Q: What does ML-r2SCAN give for CoPt on amorphous HfO2 (remark: a learned potential made the glass)?
A: The work of adhesion Wad for rigid separation is 1.79 J/m^2.

Q: What does ML-r2SCAN+rVV10 with HSE06 band edges give for the interface between Al (001) and InTaO4 (−111) (wolframite structure)?
A: The n-type Schottky barrier height is 1.26 eV.